Surrogate-model predictions

[ML-estimated r2SCAN+rVV10] CuGaS2(110)/AgI(110): work of separation = 0.34 J/m²
[ML-estimated r2SCAN+rVV10] Al(111) on top of Al2SiO5(001) (andalusite structure) (remark: this method failed a lab check: a work of adhesion's change between two substrates): work of separation = 0.83 J/m²
[ML-estimated r2SCAN+rVV10] Nb(110) on top of B-terminated TaB2(0001) (aluminium diboride structure) (remark: this method has passed no lab check, and failed one on pairs that react): work of separation = 5.81 J/m²
[ML-estimated r2SCAN+rVV10] Be(0001)/InSb(100) (remark: this method failed a lab check: work of separation): work of separation = 0.96 J/m²
[ML-estimated r2SCAN+rVV10] CeO2(111)/Li3N(10-10): work of separation = 0.94 J/m²
[ML-estimated r2SCAN+rVV10] MnPS3(001)/AuI(001): work of separation = 0.22 J/m²
[ML-estimated r2SCAN+rVV10] BaNbO3(100)/In(101): work of separation = 1.1 J/m²
[ML-estimated r2SCAN+rVV10] Ta2C(01-11)/SrPd2(100): work of separation = 2.86 J/m²